rhombohedral NbTeO₆ (R3̄) by ML-r2SCAN meta-GGA => bulk modulus B_0 84 GPa
hexagonal CrNiO (P6₃/mmc) by ML-r2SCAN meta-GGA => intrinsic resistivity at 300 K 41 micro-ohm cm
triclinic C₁₄H₁₀SeNO₃S (P1̄) by ML-r2SCAN+rVV10 => hole effective mass 7 m_0
hexagonal LaBr₃ (101̄1) on an orthorhombic Ag₂GeS₃ (110) substrate by ML-r2SCAN+rVV10 with HSE06 band edges => valence band lineup (LaBr₃ measured from Ag₂GeS₃) -1.5 eV